A fitted model's guesses for materials that may not exist (not calculations).

[ML-r²SCAN] VMoMnFeAl (R3m), neutral vanadium vacancy (Vac_V), in the vanadium-rich limit: defect formation enthalpy ΔHf = 2.3 eV
[ML-HSE06] Prussian blue analogue CsMnCr(CN)₆: estimated energy band gap = 3.4 eV
[ML-r²SCAN] TcAu2Mg5 (I4/mcm): estimated energy band gap = 0.0 eV
[ML-r²SCAN] c-BN (110) with a Hf₂Au overlayer: interfacial energy σ = 2.4 J/m^2
[ML-HSE06] amorphous Si–Nb–O (26.5 at.% Si, 5.8 at.% Nb and 67.6 at.% O) (remark: a learned potential made the glass): estimated E_gap (incl. tail states) = 5.3 eV
[ML-r²SCAN] Ba4Nb2O9 (P63/m), neutral Nb vacancy, Nb-rich: defect formation enthalpy ΔHf = 13.5 eV
[ML-r²SCAN] In₃Ge₂Al₂ (C2/m): Drude plasma frequency = 5.8 eV
[ML-r2SCAN+rVV10] amorphous Ag58Ge11S25Te6 (remark: a learned potential made the glass): ΔE_form = 0.0 eV atom⁻¹
[ML-r²SCAN] oxygen in nickel at 900 K: Gibbs free energy of grain boundary segregation = -1.3 eV
[ML-r²SCAN] BAs (110) with a NbAu₂ overlayer: interfacial energy σ = 1.5 J/m^2
[ML-r²SCAN] LiBaCdInSe₄ (I4̄): CBM effective mass = 0.24 m0
[an ML model of the study of adsorption in HSE06+D4 (starting from r2SCAN's structures)] MgCo₇Ni₂₄O₃₂(010) (Cmmm): energy change on hydrogen adsorption using the HSE06 hybrid functional with Grimme's D4 dispersion = -0.2 eV